Output of a DFT surrogate for materials that may not exist:

With ML-r²SCAN, we obtain for a neutral O vacancy in Ba2AlPaO6 (Fm-3m) (O-rich) an energy of formation of 6.53 eV. Calculations on interstitial H in BiTaO4 (P-1) with an ML model of the study of a defect (r2SCAN, against HSE06's band edges) (remark: further charges may be stable) yield a defect formation energy for a midgap Fermi level, minimized over the allowed atomic chemical potentials of 0.36 eV. Calculations on Fe7CoTe8S8 (P2, no. 3) with ML-HSE yield an estimated bandgap energy of 0.08 eV. Calculations on a (101)-oriented KSbP2S6 surface (P2_1, no. 4) with ML-r2SCAN+rVV10 yield a specific surface energy of 0.24 J m⁻². Calculations on a dilute S dopant in Ir (Fm-3m, no. 225) with ML-r²SCAN yield a ΔH_sol (elemental solute reference) of 2.83 eV. With ML-r²SCAN, we obtain for RbLuSb2O7 (Imma, no. 74) a heat of formation of -2.23 eV per atom. With ML-HSE, we obtain for S on F's site in CuRuO3F (P-1) (remark: further charges may be stable) an acceptor level (−1/0) above E_v of 1.35 eV. With ML-r2SCAN+U, we obtain for LiZnF4 (I41md) a K_0 of 70 GPa. With ML-r2SCAN+rVV10 with HSE06 band edges, we obtain for the Pnma lanthanum borate (101)/P6_3/mmc molybdenum diselenide (0001) heterointerface a valence-band offset (film minus the substrate) of -1.26 eV. With ML-r²SCAN, we obtain for Ce2Sc2Ni3Sb3 (Imm2) a K_0 of 89 GPa. With ML-r²SCAN, we obtain for the (001) surface of potassium platinum germanide KPt5Ge2 (Immm, no. 71) a WF of 3.10 eV. Calculations on the thorium cobalt nickel germanide ThCoNiGe2 (I-4, no. 82) with ML-r²SCAN yield a heat of formation of -0.58 eV per atom. With ML-r²SCAN, we obtain for La2Si2O7 (Pnma) (remark: without LO-TO splitting) a highest optical phonon frequency at Γ of 1049 cm⁻¹. Calculations on Mn2SbO2(PO4) (Pnma, no. 62) with ML-r2SCAN+U+rVV10 yield a heat of formation of -2.12 eV per atom. With an ML model of a learned potential, we obtain for a-Y0.39Si0.35La0.26O1.177N0.332 a mass per unit volume of 4.83 g/cc. Calculations on the germanium (111)/scandium phosphide interface with ML-r2SCAN with HSE06 band edges (remark: this method failed a lab check) yield an n-type SBH of 0.36 eV.